Machine-learning estimates (not calculations):

## BiTbSr₁₂S₈ (Cmcm)
ML-r2SCAN+rVV10 results
Young's modulus: 66 GPa

## amorphous Bi66Al34 oxide
ML-r2SCAN with HSE06's shift results
remark: a learned potential made the glass; this method failed a lab check
refractive index at 633 nm: 2.213